Task: estimate the ML-r2SCAN+rVV10 with HSE06 band edges result for P63/mmc NiSb(10-10) on F-43m CdS(110) (remark: this method failed a lab check).
Answer: electron barrier 0.40 eV

Task: estimate the ML-r2SCAN+rVV10 with HSE06 band edges result for KPrO2(0001) with a TiN(100) overlayer (remark: this method failed a lab check; 4f levels left out).
Answer: electron barrier 4.29 eV

Task: estimate the ML-r2SCAN+rVV10 with HSE06 band edges result for P63mc MoN(10-10) on Fm-3m MgS(100) (remark: this method failed a lab check).
Answer: electron barrier 1.30 eV

Q: What does ML-r2SCAN+rVV10 with HSE06 band edges give for R-3c Ti2O3(01-12) on Ia-3 Mg3P2(110) (remark: this method failed a lab check)?
A: The electron barrier is 0.42 eV.

Task: estimate the ML-r2SCAN+rVV10 with HSE06 band edges result for CsHgF3(100) with a HfN(100) overlayer (remark: this method failed a lab check).
Answer: electron barrier -0.17 eV

Q: What does ML-r2SCAN+rVV10 with HSE06 band edges give for P63/mmc Ru(0001) on Pnma LaBO3(100) (remark: this method failed a lab check)?
A: The electron barrier is 2.96 eV.

Q: What does ML-r2SCAN+rVV10 with HSE06 band edges give for Rb2O(110) with a Ta5B6(010) overlayer, fit 3 (remark: this method failed a lab check)?
A: The electron barrier is 0.39 eV.

Q: What does ML-r2SCAN+rVV10 with HSE06 band edges give for Pnma IrSi(101) on Ia-3 Pr2O3(100) (remark: this method failed a lab check; 4f levels left out)?
A: The electron barrier is 2.08 eV.

Task: estimate the ML-r2SCAN+rVV10 with HSE06 band edges result for ZnO(10-10) with an α-W(110) overlayer (remark: this method failed a lab check).
Answer: electron barrier -0.04 eV

Q: What does ML-r2SCAN+rVV10 with HSE06 band edges give for Fm-3m Co2MnSi(110) on Pm-3m RbAu(100) (remark: this method failed a lab check)?
A: The electron barrier is 0.04 eV.

Q: What does ML-r2SCAN+rVV10 with HSE06 band edges give for Im-3m Mo(110) on P63/mmc MgMoN2(0001) (remark: this method failed a lab check)?
A: The electron barrier is 1.58 eV.

Task: estimate the ML-r2SCAN+rVV10 with HSE06 band edges result for Pm-3m ScPt3(110) on C2/c Y2SiO5(20-1), fit 2 (remark: this method failed a lab check).
Answer: electron barrier 2.74 eV

Q: What does ML-r2SCAN+rVV10 with HSE06 band edges give for P-6m2 WC(10-11) on R-3m Sb2Te3(0001) (remark: this method failed a lab check)?
A: The electron barrier is -0.26 eV.

Q: What does ML-r2SCAN+rVV10 with HSE06 band edges give for K2S(110) with a Hf3Al3C5(0001) overlayer, fit 3 (remark: this method failed a lab check)?
A: The electron barrier is 0.40 eV.

Task: estimate the ML-r2SCAN+rVV10 with HSE06 band edges result for AlP(110) with a LuMg(100) overlayer (remark: this method failed a lab check).
Answer: electron barrier 0.58 eV

Q: What does ML-r2SCAN+rVV10 with HSE06 band edges give for P63/mmc Ti2GaC(0001) on I41/a CaWO4(001) (remark: this method failed a lab check)?
A: The electron barrier is 0.74 eV.